Within ML-r²SCAN, BeNb on top of amorphous ZrO₂, with 7 O/nm² at the interface (remark: a learned potential made the glass) is found to have a work per unit area to separate the interface without relaxation of 3.1 J/m^2.
Within ML-r²SCAN, largely disordered Ni₃Os on top of amorphous HfO₂ (remark: a learned potential made the glass) is found to have a work per unit area to separate the interface without relaxation of 2.0 J/m^2.